# Surrogate-model predictions for known or invented materials (not calculations)

Calculations on orthorhombic Ga1 Mn7 N2 V2 (Pbcn) with ML-DFT-r2SCAN yield a universal anisotropy of 0.14.
Calculations on orthorhombic Ge1 Li2 Se3 (Imm2) with ML-r²SCAN+rVV10 yield a universal anisotropy of 1.8.
With ML-DFT-r2SCAN, we obtain for cubic Hf1 Mg1 Mn1 Rh1 (F$\bar{4}$3m) a universal anisotropy of 1.3.
With ML-r²SCAN+U, we obtain for SrCaCoF6 (P-31c) a universal anisotropy of 1.4.
With ML-DFT-r2SCAN, we obtain for Mn3Cr2Mo6Pd8W6 (C2/m) a universal anisotropy of 0.6.
With ML-r²SCAN+U, we obtain for rhombohedral K1 O8 Se2 V1 (R$\bar{3}$) a universal anisotropy of 1.2.
Calculations on CuZnInSe3 (P2) with ML-DFT-r2SCAN yield a universal anisotropy of 0.6.
With ML-DFT-r2SCAN, we obtain for InZnSn (P4/nmm) a universal anisotropy of 1.9.